Estimated by a model fitted to DFT

4H-SiC in P63mc, Cl on C's site next to F on Si's site
functional: surrogate HSE
remark: shallow levels aren't counted
transition level above valence band (+1/0): 1.53 eV